Estimated by a model fitted to DFT

crystal	method	remark	work of separation [J m-2]
Mn5Si3-type pentatitanium trisilicide (10-10)/γ-Sr2GeSe4 (100) interface	ML-estimated r²SCAN+rVV10	this method failed a lab check: work of separation	2.3
R-3m PtCoO2(01-12) on Fd-3m CoCr2O4(110)	ML-estimated r²SCAN+rVV10	this method failed a lab check: work of separation	1.6
P63/mmc NiAs(10-11) on F-43m ZrCoBi(100)	ML-estimated r²SCAN+rVV10	this method failed a lab check: work of separation	2.4
trigonal BaMg2Bi2 (0001)/trigonal SrMg2Sb2 (0001) interface	ML-estimated r²SCAN+rVV10	-	1.3
CrSi2-type niobium digermanide (10-10)/cubic FeCo (110) interface	ML-estimated r²SCAN+rVV10	-	3.5
tetragonal molybdenum disilicide (110)/cubic calcium (111) interface	ML-estimated r²SCAN+rVV10	-	2.1
body-centered cubic tantalum (100)/hexagonal thulium (0001) interface	ML-estimated r²SCAN+rVV10	-	3.3
orthorhombic CaAg (010)/rhombohedral SrZrN2 (10-14) interface	ML-estimated r²SCAN+rVV10	this method failed a lab check: work of separation	0.7
α-Ti3SiC2 (10-12)/orthorhombic zinc orthostannate (001) [spinel (100)] interface	ML-estimated r²SCAN+rVV10	this method failed a lab check: work of separation	2.1
tetragonal CoGa3 (100)/B1 magnesium oxide (100) interface	ML-estimated r²SCAN+rVV10	this method failed a lab check: work of separation	0.7
rhombohedral LiPb (10-11)/cubic Ba3SnO (110) interface	ML-estimated r²SCAN+rVV10	-	0.9
dimolybdenum carbide (101) (ζ-Fe2N type) covered by CuAu (101)	ML-estimated r²SCAN+rVV10	this method has passed no lab check, and failed one on pairs that react	2.9
Pm-3m SrHg(111) on P63/mmc Tc(10-11)	ML-estimated r²SCAN+rVV10	-	2.4
Pm-3m Mg3NF3(100) on P63/mmc LaSeF(10-10)	ML-estimated r²SCAN+rVV10	-	0.7
Pnma SrRuO3(010) on Pbca ZnSb(100)	ML-estimated r²SCAN+rVV10	this method failed a lab check: work of separation	1.3
cubic TmAu (100)/cubic rubidium fluoride (100) interface	ML-estimated r²SCAN+rVV10	this method failed a lab check: work of separation	0.6
Td-TaIrTe4 (001)/CsCl-type VTc (111) interface	ML-estimated r²SCAN+rVV10	-	1.8
I4/mcm Mo5Si3(101) on Immm Na2PtO2(011)	ML-estimated r²SCAN+rVV10	this method failed a lab check: work of separation	1.6
cubic Laves phase MgCu2 (110)/orthorhombic beryllium silicon nitride (010) interface	ML-estimated r²SCAN+rVV10	this method failed a lab check: work of separation	1.9
triclinic calcium pyrovanadate (101)/tetragonal strontium peroxide (001) interface	ML-estimated r²SCAN+rVV10	-	0.6
tetragonal tungsten disilicide (001)/cubic Laves phase YRh2 (100) interface	ML-estimated r²SCAN+rVV10	-	4.3
cubic iron (110)/3C-Ag (111) interface	ML-estimated r²SCAN+rVV10	-	2.8
R-3m B(01-12) on Pmc21 AlGaN2(010) [wurtzite (10-10)]	ML-estimated r²SCAN+rVV10	-	2.9
hafnium nitride (001) (rock salt type) covered by titanium (0001)	ML-estimated r²SCAN+rVV10	this method has passed no lab check, and failed one on pairs that react	3.6